Crystal  Space group  Case  Theory  Remark  Result
Ni6Rh2Ge9  Fmmm, #69  -  ML-r2SCAN  -  predicted band gap 0.0 eV
K-doped W at 750 K  -  -  ML-r2SCAN  -  grain boundary segregation free energy -2.7 eV
cubic Si(110) covered by bixbyite Lu2O3(110)  -  -  ML-r2SCAN+rVV10  this method failed a lab check  ideal work of separation (W_sep) 1.8 J/m2
Mg6ScHf5N12  P2/m  -  ML-r2SCAN  -  predicted band gap 0.0 eV
Pb2As3S9  P1, #1  -  ML-r2SCAN+U  -  predicted band gap 1.6 eV
Ta3Ni6Mo3C2  Cmm2, #35  -  ML-r2SCAN  -  rigidity modulus 119 GPa
Ir8Nb3Mo2  P-1  (010) surface  ML-r2SCAN  -  specific surface energy 2.7 J/m2
Ti2Cr3Ge  I-4, #82  -  ML-r2SCAN+D4  -  ΔEf -0.1 eV/atom
Na3MnIn4NiIO14  P42nm, #102  -  ML-HSE06  -  ε∞ 4.0
cubic C(100) covered by rhombohedral CaPtF6(01-12), fit 3  -  -  ML-r2SCAN+rVV10  this method failed a lab check  ideal work of separation (W_sep) 1.2 J/m2
single-layer PtTe2/ZrSiSe interface  -  -  ML-r2SCAN+rVV10 with HSE06 band edges  this method failed a lab check  ΦBn 0.9 eV
Au4In3Ga4  Immm, #71  -  ML-r2SCAN  -  rigidity modulus 16 GPa
Zr2N2S  Immm  -  ML-r2SCAN  -  predicted band gap 2.1 eV
InP(001)–Ta2Co interface  -  -  ML-r2SCAN  -  interfacial energy per unit area (γ_int) 0.2 J/m2
amorphous Ta39Si38Ti23 oxynitride with 15% N  -  -  ML-r2SCAN  a learned potential made the glass  predicted band gap including tail states 2.5 eV
a-ZrO2 with a crystalline MoSc metal gate, with 7 interfacial O atoms per nm²  -  -  ML-r2SCAN  a learned potential made the glass  unrelaxed Wad 4.0 J/m2